Rough figures, taken from calculations and perturbed at random.

Approximate r²SCAN+rVV10 with HSE06 band edges | Cm ScAl3N4(010) [wurtzite (11-20)] on I-42d CuBSe2(101) | conduction-band offset (film minus the substrate) | about 0.55 eV
The approximate r²SCAN+rVV10 with HSE06 band edges value of the valence-band offset (film minus the substrate) for R-3m NaErS2(10-14) with a R-3m AgScO2(0001) overlayer (remark: 4f levels left out) is 0.95 eV.
With exchange and correlation described by approximate HSE06 + spin-orbit coupling, the conduction-band offset (second layer minus the first layer) for the junction between GaAs and GaAsSb (Sb fraction 0.375) grown on GaAs(001) is 0.21 eV.
We report the approximate DFT-HSE06 pairing energy (neutral defects, positive means attraction) for Sn on Ga's site next to Sn on Ga's site in wurtzite GaN (P63mc) as about -0.64 eV.
The table lists the approximate r²SCAN+rVV10 with HSE06 band edges valence-band offset (bottom layer minus the top layer) for PtTe2 on ZrNI (remark: this method failed a lab check: barrier for holes) as -1.4 eV.
Modelling carbon substituting for oxygen in rutile SnO2 (P4_2/mnm) (remark: C_O(+4) may not be converged; the host may rearrange around C_O(+4)) with approximate PBE0, one finds that the transition level ε(2+/4+) measured from the VBM is 2.13 eV.
The approximate DFT-r2SCAN data give the change in ΔEv and ΔEc (Si0.75Ge0.25 − Si) for C_Ge or C_Si at the Si0.75Ge0.25/Si(001) interface (1.69×10¹⁴ atoms/cm²) (remark: the alloy is an ordered stand-in) as -0.03 eV.
In the case of a Σ3(112) grain boundary in W with C in hole 1, in a 2-fold cell, the per-defect segregation energy from approximate r²SCAN (Ansatz, on a learned potential's structure, grain ang: 15, mesh ang: 42, relaxed ang: 9) is -1.86 eV.
